Machine-learning estimates for real and hypothetical materials (not calculations):

ZrRh3(111) (Pm-3m)/KTaO3(110) (Pm-3m) was studied in ML-r2SCAN+rVV10 (remark: this method failed a lab check), where its work per unit area to separate the interface into two free surfaces equals 1.72 J/m².
LiPd(0001) (P-6m2)/ZrSiS(001) (P4/nmm) was studied in ML-r2SCAN+rVV10 (remark: this method failed a lab check), where its work per unit area to separate the interface into two free surfaces equals 1.57 J/m².
Within ML-r2SCAN+rVV10, Pa-3 PdSb2(100) on F-43m ZnTe(110) (remark: this method failed a lab check) is found to have a work per unit area to separate the interface into two free surfaces of 0.44 J/m².
P-3m1 SnSe2(0001) on P-4m2 AlScAs2(001) [zincblende (100)] was studied in ML-r2SCAN+rVV10 (remark: this method failed a lab check), where its work per unit area to separate the interface into two free surfaces equals 0.70 J/m².
RuTe2(111) (Pa-3)/Hf(10-10) (P63/mmc) was studied in ML-r2SCAN+rVV10 (remark: this method failed a lab check), where its work per unit area to separate the interface into two free surfaces equals 3.65 J/m².
Within ML-r2SCAN+rVV10, ZrRh3(111) (Pm-3m)/Na2Te(111) (Fm-3m) (remark: this method failed a lab check) is found to have a work per unit area to separate the interface into two free surfaces of 1.01 J/m².
Within ML-r2SCAN+rVV10, HfRu(110) (Pm-3m)/Ca5P3O12F(11-20) (P63/m) (remark: this method failed a lab check) is found to have a work per unit area to separate the interface into two free surfaces of 1.04 J/m².
Bi(01-12) (R-3m)/LiTa3O8(110) (C2/c) was studied in ML-r2SCAN+rVV10 (remark: this method failed a lab check), where its work per unit area to separate the interface into two free surfaces equals 0.29 J/m².
Within ML-r2SCAN+rVV10, Ti2AlC(0001) (P63/mmc)/CuInS2(110) (I-42d) (remark: this method failed a lab check) is found to have a work per unit area to separate the interface into two free surfaces of 3.32 J/m².
Within ML-r2SCAN+rVV10, PtTe2(0001) (P-3m1)/YAlO3(001) (Pnma), coincidence cell 2 (remark: this method failed a lab check) is found to have a work per unit area to separate the interface into two free surfaces of 0.40 J/m².
Within ML-r2SCAN+rVV10, CsF(100) (Fm-3m)/ScNbO4(010) (P2/c) (remark: this method failed a lab check) is found to have a work per unit area to separate the interface into two free surfaces of 0.73 J/m².
Within ML-r2SCAN+rVV10, Re(10-11) (P63/mmc)/As2Te3(001) (C2/m) (remark: this method failed a lab check) is found to have a work per unit area to separate the interface into two free surfaces of 2.99 J/m².
Within ML-r2SCAN+rVV10, SrWO4(001) (I41/a)/Si2N2O(110) (Cmc21) (remark: this method failed a lab check) is found to have a work per unit area to separate the interface into two free surfaces of 1.72 J/m².
LaPt2(100) (Fd-3m)/YbSi2(10-11) (P6/mmm), coincidence cell 3 was studied in ML-r2SCAN+rVV10 (remark: this method failed a lab check), where its work per unit area to separate the interface into two free surfaces equals 2.59 J/m².
LaS(100) (Fm-3m)/Lu(10-10) (P63/mmc) was studied in ML-r2SCAN+rVV10 (remark: this method failed a lab check), where its work per unit area to separate the interface into two free surfaces equals 1.45 J/m².
Al(111) (Fm-3m)/RuAs2(001) (Pnnm) was studied in ML-r2SCAN+rVV10 (remark: this method failed a lab check), where its work per unit area to separate the interface into two free surfaces equals 2.58 J/m².